Machine-learning estimates, not calculations

Calculations on I4/m Ti4O5(100) on Pbam Ru5Si3(100) with estimated r²SCAN+rVV10 yield a work of separation of 3.67 J/m².